Rough figures, taken from calculations and perturbed at random

{"formula": "alpha-Al2O3", "sg": "R-3c", "case": "C_Al-O_i pair", "xc": "approximate HSE06", "remark": "the host may rearrange around C_Al–O_i(+3)", "binding energy (positive if they attract) (C_Al(+2) + O_i(+1) → C_Al–O_i(+3)) [eV]": 0.89}